Machine-learning estimates, not calculations

formula & functional & remark & work of separation [J/m²] \\
\hline
SrTiO$_{3}$(100) covered by TiRe(100) & ML-predicted r2SCAN+rVV10 & this method failed a lab check: work of separation & 2.4 \\
InGaN$_{2}$(100) [wurtzite (11-20)] covered by SrTiO$_{3}$(110) & ML-predicted r2SCAN+rVV10 & - & 1.6 \\
ZnCl$_{2}$(100) covered by Pd$_{2}$Si(10$\bar{1}$0) & ML-predicted r2SCAN+rVV10 & this method failed a lab check: work of separation & 0.9 \\
Pm-3m MgPd(110) on Fd-3m YIr2(100) & ML-predicted r2SCAN+rVV10 & - & 3 \\
Pm-3m ScPd3(100) on P-3m1 CaMg2Sb2(0001) & ML-predicted r2SCAN+rVV10 & this method failed a lab check: work of separation & 1.9 \\
Al(111) covered by YSe(100) & ML-predicted r2SCAN+rVV10 & - & 1.2 \\
InF$_{3}$(10$\bar{1}$4) covered by Hf(10$\bar{1}$0) & ML-predicted r2SCAN+rVV10 & this method failed a lab check: work of separation & 4 \\
RuSi(110) covered by Nb$_{3}$B$_{4}$(001) & ML-predicted r2SCAN+rVV10 & this method failed a lab check: work of separation & 4.5 \\
I4/mcm Ta2Si(112) on Fm-3m Ir(111) & ML-predicted r2SCAN+rVV10 & - & 5.2 \\
Nb$_{3}$Te(111) covered by ScRh$_{3}$(100) & ML-predicted r2SCAN+rVV10 & - & 4.9 \\
P6/mmm ThNi2(10-11) on Pnma Nb2C(100) & ML-predicted r2SCAN+rVV10 & - & 3.7 \\
TmAu(100) covered by ZrSi(010) & ML-predicted r2SCAN+rVV10 & - & 2.8 \\
Pnma PtSi(101) on R-3 BiI3(01-12) & ML-predicted r2SCAN+rVV10 & this method failed a lab check: work of separation & 0.9 \\
Pb(111)–anti-CdI2-type Nb$_{2}$C(01$\bar{1}$1) interface & ML-predicted r2SCAN+rVV10 & this method has passed no lab check, and failed one on pairs that react & 1.9 \\
Na$_{3}$OCl(100) covered by Bi$_{3}$Se$_{4}$(0001) & ML-predicted r2SCAN+rVV10 & this method failed a lab check: work of separation & 0.4 \\
Fd-3m PrPt2(110) on P-421c Pd4Se(100) & ML-predicted r2SCAN+rVV10 & - & 3.4 \\